Machine-learned estimates follow: all values approximate what the named method would give, and none is a calculation or measurement. Some random noise has been added.

This section concerns a single Au interstitial at the boundary between Ge(111) and a film of Ta (remark: an idealized interface), whose best-site segregation energy in estimated r2SCAN is -1.81 eV.
Modelling orthorhombic Si2N2O with the Te-on-O substitution sitting right next to an extra S atom between lattice sites with estimated HSE06, one finds that the neutral complex binding energy is 0.5 eV.
The table lists the estimated r2SCAN+rVV10 separation energy per unit area (after relaxation, impurity kept on the side that minimizes the energy) for Ca(001) bonded to rhenium diboride-type ReB2(11-20) with 4.5 F atoms per square nanometre in between (remark: this method has passed no lab check, and failed one on pairs that react) as 2.9 J/m².
For substitutional B placed at the Yb-on-Si(111) interface (remark: an idealized interface), we find the estimated r2SCAN segregation energy (minimum dopant energy over interface sites minus its energy within the semiconductor) to be -0.6 eV.
The relaxed adhesion energy (work per area to split the interface, minimized over which surface keeps the impurity) for Au(111) on baddeleyite-type ZrO2(001) with Cl at a dose of 5.6e14 cm^-2 where the two meet (remark: not checked against measurements), according to estimated r2SCAN, is about 0.10 J/m2.
For a system consisting of an extra H atom between lattice sites held at the Te4V cluster in germanium (remark: all defects neutral), the estimated HSE06 interstitial-to-cluster binding energy is 1.0 eV.
For reference, the estimated HSE06 pair binding energy (neutral charge states, negative if unbound) for an extra Cu atom between lattice sites and the Au-on-B substitution on neighbouring sites in bulk hexagonal BN is 5.84 eV.
We report the estimated r2SCAN relaxed interfacial work of separation for Cu3Au(111) bonded to CrB-type VB(101) with a sheet density of 8.9e14 O atoms per cm² in between (remark: not checked against measurements) as about 0.0 J/m².
The relaxed interfacial work of separation that estimated r2SCAN+rVV10 assigns to the Pb(001)/B-ended NbB2(0001) (aluminium diboride structure) interface with 2.0 S atoms per square nanometre (remark: this method has passed no lab check, and failed one on pairs that react) is about 1.3 J/m².
Estimated r2SCAN+rVV10 predicts the relaxed work of separation (impurity left on the energetically preferred surface) for the TiN(001)/polar orthorhombic hafnia-type ZrO2(100) interface with 4.7 N atoms per square nanometre (remark: this method failed a lab check: a work of adhesion's change between two substrates) to be about 2.3 J/m2.
